Machine-learning estimates, not calculations

compound; functional; remark; result
La(100) (Fm-3m) grown on ZrIr3(111) (Pm-3m); ML-estimated r2SCAN+rVV10; -; work of separation (WoS) 3.6 J/m^2
P21/c ZrO2(110) on R-3 MgPdF6(11-20); ML-estimated r2SCAN+rVV10; -; work of separation (WoS) 1.3 J/m^2
YCo5(10-10) (P6/mmm) grown on HfO2(010) (Pbca); ML-estimated r2SCAN+rVV10; this method failed a lab check: work of separation; work of separation (WoS) 1.8 J/m^2
Ti3O(10-11) (P-31c) grown on Au(111) (Fm-3m); ML-estimated r2SCAN+rVV10; -; work of separation (WoS) 4.1 J/m^2
Hf3Al3C5(0001) (P6_3/mmc) grown on Fe(111) (Im-3m); ML-estimated r2SCAN+rVV10; -; work of separation (WoS) 3.1 J/m^2
HfH2(112) (I4/mmm) grown on MgPdF6(01-12) (R-3); ML-estimated r2SCAN+rVV10; this method failed a lab check: work of separation; work of separation (WoS) 5.2 J/m^2
Fd-3m YNi2(111) on Im-3m Mo(110); ML-estimated r2SCAN+rVV10; -; work of separation (WoS) 3.5 J/m^2
Pd20Te7(11-20) (R-3) grown on TiSi2(021) (Cmcm); ML-estimated r2SCAN+rVV10; -; work of separation (WoS) 2.9 J/m^2
Zr(0001) (P6_3/mmc) grown on Cu2WS4(001) (I-42m); ML-estimated r2SCAN+rVV10; this method failed a lab check: work of separation; work of separation (WoS) 2.2 J/m^2
ZrTe(10-11) (P-6m2) grown on Lu2WO6(001) (P2/c); ML-estimated r2SCAN+rVV10; this method failed a lab check: work of separation; work of separation (WoS) 2.2 J/m^2
TiIr3(110) (Pm-3m) grown on Ca3WO6(010) (P2_1/c); ML-estimated r2SCAN+rVV10; this method failed a lab check: work of separation; work of separation (WoS) 2.4 J/m^2
P42/mnm RuO2(100) on F-43m ScPtSb(110); ML-estimated r2SCAN+rVV10; this method failed a lab check: work of separation; work of separation (WoS) 2.6 J/m^2
Ir3Si(110) (I4/mcm) grown on Rb2S(110) (Fm-3m); ML-estimated r2SCAN+rVV10; this method failed a lab check: work of separation; work of separation (WoS) 1.6 J/m^2
CuNbO3(110) (C2/m) grown on Ca4Sb2O(001) (I4/mmm); ML-estimated r2SCAN+rVV10; -; work of separation (WoS) 1 J/m^2
ScAs(100) (Fm-3m) grown on Co2FeSi(110) (Fm-3m); ML-estimated r2SCAN+rVV10; -; work of separation (WoS) 2.2 J/m^2
Mg(10-11) (P6_3/mmc) grown on BaAg2(112) (Imma); ML-estimated r2SCAN+rVV10; -; work of separation (WoS) 1.3 J/m^2
LaCu2(10-11) (P6/mmm) grown on Mo5Si3(101) (I4/mcm); ML-estimated r2SCAN+rVV10; -; work of separation (WoS) 2.8 J/m^2
TiAl(101) on Mo-ended SrMoO3(001) (cubic perovskite structure); ML-estimated r2SCAN+rVV10; this method has passed no lab check, and failed one on pairs that react; interfacial cleavage energy 3.1 J/m^2
PdCu3(111) (Pm-3m) grown on Ta2Si(112) (I4/mcm); ML-estimated r2SCAN+rVV10; -; work of separation (WoS) 3.9 J/m^2
HgCdO2(100) (C2/m) grown on SrS(100) (Fm-3m); ML-estimated r2SCAN+rVV10; -; work of separation (WoS) 0.8 J/m^2
FeSi(100) (P2_13) grown on MoSe2(0001) (P6_3/mmc); ML-estimated r2SCAN+rVV10; -; work of separation (WoS) 0.8 J/m^2
I4/mcm Nb5Si3(100) on Pm-3m Ni3Si(110); ML-estimated r2SCAN+rVV10; -; work of separation (WoS) 5.1 J/m^2
Ni(111) coating on ζ-Fe2N-type Mo2C(111); ML-estimated r2SCAN+rVV10; this method has passed no lab check, and failed one on pairs that react; interfacial cleavage energy 3.6 J/m^2
Y3Ge4(001) (Cmcm) grown on Au(111) (Fm-3m); ML-estimated r2SCAN+rVV10; -; work of separation (WoS) 2.3 J/m^2
PtP2(110) (Pa-3) grown on KTaO3(110) (Pm-3m); ML-estimated r2SCAN+rVV10; -; work of separation (WoS) 1.4 J/m^2
PdGa(100) (P2_13) grown on AlAsO4(01-12) (P3_121); ML-estimated r2SCAN+rVV10; this method failed a lab check: work of separation; work of separation (WoS) 1.3 J/m^2
ScAl3(100) (Pm-3m) grown on LaCuO2(01-12) (R-3m); ML-estimated r2SCAN+rVV10; this method failed a lab check: work of separation; work of separation (WoS) 1.7 J/m^2
Ce(111) coating on Ta-terminated ε-Fe2N-type Ta2N(10−11); ML-estimated r2SCAN+rVV10; this method has passed no lab check, and failed one on pairs that react; interfacial cleavage energy 3.8 J/m^2
C2/m Ga2O3(100) on P-4m2 AlInAs2(100) [zincblende (110)]; ML-estimated r2SCAN+rVV10; -; work of separation (WoS) 0.8 J/m^2
MnBi(10-10) (P6_3/mmc) grown on RuO2(110) (P4_2/mnm); ML-estimated r2SCAN+rVV10; -; work of separation (WoS) 1.8 J/m^2
Pd(100) (Fm-3m) grown on IrSi(010) (Pnma); ML-estimated r2SCAN+rVV10; -; work of separation (WoS) 4.1 J/m^2
Au(111) (Fm-3m) grown on W2C(111) (Pbcn); ML-estimated r2SCAN+rVV10; -; work of separation (WoS) 3.4 J/m^2